# Output of a DFT surrogate for known or invented materials (not simulated directly)

| formula | symmetry | case | theory | remark | result |
|---|---|---|---|---|---|
| film of Au2Pb on AlGaN2(0001) | - | - | ML-r²SCAN | - | interface energy 1.11 J/m² |
| Ba2VF5 | C2/c, no. 15 | - | ML-r²SCAN | - | formation energy -3.61 eV per atom |
| Fm-3m NaCl(110) on R3m BaZrO3(11-20), fit 2 | - | - | ML-r²SCAN+rVV10 | this method failed a lab check | work of separation 0.98 J/m² |
| Sc3BiS6 | Cmc2_1, no. 36 | Pb_Bi | ML-r²SCAN+rVV10 with HSE06 band edges | further charges may be stable | transition level above valence band (0/-1) 0.37 eV |
| ScTi4N4 | I4/m, no. 87 | - | ML-r²SCAN | - | shear modulus 150 GPa |
| In0.1875Al0.75Ga0.0625As/Si0.125Ge0.875 on GaAs(001) | - | - | ML-HSE06 with spin–orbit coupling | this method failed a lab check | hole barrier from the first layer into the second -0.87 eV |
| Ru3W/a-HfSiO4, interfacial oxygen 2 nm⁻² | - | - | ML-r²SCAN | a learned potential made the glass | unrelaxed work of separation 1.27 J/m² |
| Ca3Ag4Si4 | Immm, no. 71 | (114) facet | ML-r²SCAN | - | work function 3.77 eV |
| Ta19.5Hf6.9Zr3.6O69.9 glass | - | - | ML-r²SCAN | a learned potential made the glass | static dielectric constant 19.0 |
| La3Hf2Zr9Zn16 | Cmm2 | - | ML-r²SCAN | - | bulk modulus 93 GPa |
| aluminum-carbon-nitrogen glass (56 at.% Al, 21 at.% C and 23 at.% N, 3.109 g/cm3) | - | - | ML-r²SCAN+rVV10 | a learned potential made the glass | Young's modulus 310 GPa |
| Ni5MoPt7Pb | Immm, no. 71 | (011) facet | an ML model of the study of adsorption in HSE06+D4 (starting from r²SCAN's structures) | - | adsorption energy of CO by HSE06+D4 -1.96 eV |